Learned estimates of DFT results for known or invented materials:

YO(NO$_3$) in Aem2 by ML-r2SCAN+rVV10 and r2SCAN -> conduction-band Fröhlich electron–phonon coupling constant 6.1